Surrogate-model predictions

ML-estimated r²SCAN+rVV10 run on C15 YRh2 (110)/monoclinic SrAl4O7 (001) (remark: this method failed a lab check: work of separation) finished: W_sep = 1.9 J m-2
ML-estimated r²SCAN+rVV10 run on Sn(100) on MgCO3(10−14) (calcite structure) (remark: this method failed a lab check: a work of adhesion's change between two substrates) finished: W_sep = 0.3 J m-2
ML-estimated r²SCAN+rVV10 run on Ce (001) in contact with TiO2 (110) (rutile structure) (remark: this method failed a lab check: a work of adhesion's change between two substrates) finished: W_sep = 2.8 J m-2
ML-estimated r²SCAN+rVV10 run on Au (111) in contact with Zr-terminated SrZrO3 (010) (orthorhombic perovskite type) (remark: this method failed a lab check: a work of adhesion's change between two substrates) finished: W_sep = 1 J m-2
ML-estimated r²SCAN+rVV10 run on Fd-3m Si(100) on Ibam SiS2(010) finished: W_sep = 0.3 J m-2
ML-estimated r²SCAN+rVV10 run on P4/mmm FePt(001) on C2/m CoGe(100) finished: W_sep = 3.6 J m-2
ML-estimated r²SCAN+rVV10 run on Fm-3m BaSe(100) on Pnnm CaCl2(100) finished: W_sep = 0.2 J m-2
ML-estimated r²SCAN+rVV10 run on bcc Li (111)/cubic SrPd2 (111) finished: W_sep = 1.8 J m-2
ML-estimated r²SCAN+rVV10 run on tetragonal CoSn2 (101)/tetragonal LaOCl (001) (remark: this method failed a lab check: work of separation) finished: W_sep = 0.2 J m-2
ML-estimated r²SCAN+rVV10 run on body-centered tetragonal In (101)/WC-type ZrTe (10-11) finished: W_sep = 1.7 J m-2
ML-estimated r²SCAN+rVV10 run on La (111) in contact with MgO (110) (rock salt type) (remark: this method failed a lab check: a work of adhesion's change between two substrates) finished: W_sep = 2 J m-2
ML-estimated r²SCAN+rVV10 run on bcc Mo (110)/hexagonal LaCu2 (0001) finished: W_sep = 3.7 J m-2
ML-estimated r²SCAN+rVV10 run on P6/mmm YCu5(11-21) on I4/mmm WSi2(101) finished: W_sep = 3.2 J m-2
ML-estimated r²SCAN+rVV10 run on Hf(0001) on Ca-ended CaSnO3(010) (orthorhombic perovskite structure) (remark: this method failed a lab check: a work of adhesion's change between two substrates) finished: W_sep = 2 J m-2
ML-estimated r²SCAN+rVV10 run on Pm-3m VTc(100) on Fm-3m BaTe(100) (remark: this method failed a lab check: work of separation) finished: W_sep = 1.5 J m-2
ML-estimated r²SCAN+rVV10 run on hexagonal MoC (11-20)/tetragonal LaOBr (001) (remark: this method failed a lab check: work of separation) finished: W_sep = 0.5 J m-2
ML-estimated r²SCAN+rVV10 run on La (111) in contact with B-terminated ScB2 (0001) (aluminium diboride type) (remark: this method has passed no lab check, and failed one on pairs that react) finished: W_sep = 4.6 J m-2
ML-estimated r²SCAN+rVV10 run on Im-3m V(110) on Pnma LaInO3(100) (remark: this method failed a lab check: work of separation) finished: W_sep = 3.6 J m-2
ML-estimated r²SCAN+rVV10 run on cubic YP (100)/α-NdB3O6 (10-1) (remark: this method failed a lab check: work of separation) finished: W_sep = 0.7 J m-2
ML-estimated r²SCAN+rVV10 run on Cu3Au (111) in contact with BaO-terminated BaSnO3 (001) (cubic perovskite type) (remark: this method failed a lab check: a work of adhesion's change between two substrates) finished: W_sep = 0.9 J m-2
ML-estimated r²SCAN+rVV10 run on Rh (001) in contact with Mo-terminated MoB2 (0001) (rhombohedral MoB2 type) (remark: this method has passed no lab check, and failed one on pairs that react) finished: W_sep = 6.1 J m-2
ML-estimated r²SCAN+rVV10 run on trigonal Ta2C (10-10)/orthorhombic Ca2Si (001) (remark: this method failed a lab check: work of separation) finished: W_sep = 2.9 J m-2
ML-estimated r²SCAN+rVV10 run on tetragonal NbAs (001)/CsCl-type SmRh (111) finished: W_sep = 3.5 J m-2
ML-estimated r²SCAN+rVV10 run on Mg (0001) in contact with GaPO4 (01−12) (berlinite type) (remark: this method failed a lab check: a work of adhesion's change between two substrates) finished: W_sep = 1.5 J m-2
ML-estimated r²SCAN+rVV10 run on Fe (110) in contact with TiSi (001) (FeB type) (remark: this method has passed no lab check, and failed one on pairs that react) finished: W_sep = 3.9 J m-2
ML-estimated r²SCAN+rVV10 run on orthorhombic Nb2B3 (111)/tetragonal MoSi2 (110) finished: W_sep = 3.4 J m-2
ML-estimated r²SCAN+rVV10 run on Pnma LaGaO3(001) on Pnma MoO3(100) finished: W_sep = 0.6 J m-2
ML-estimated r²SCAN+rVV10 run on Fd-3m HfW2(110) on R-3m AgScO2(01-12) (remark: this method failed a lab check: work of separation) finished: W_sep = 2.6 J m-2
ML-estimated r²SCAN+rVV10 run on WC-type ZrTe (11-20)/cubic PbTe (110) (remark: this method failed a lab check: work of separation) finished: W_sep = 1.1 J m-2
ML-estimated r²SCAN+rVV10 run on P6/mmm ThIr5(10-10) on Fd-3m Ge(110) (remark: this method failed a lab check: work of separation) finished: W_sep = 3.5 J m-2
ML-estimated r²SCAN+rVV10 run on Cd(0001) on K-ended KMgF3(001) (cubic perovskite structure) (remark: this method failed a lab check: a work of adhesion's change between two substrates) finished: W_sep = 0.3 J m-2
ML-estimated r²SCAN+rVV10 run on HfO2 (010) (Pbca)/rhombohedral BaSnF6 (10-10) finished: W_sep = 1.6 J m-2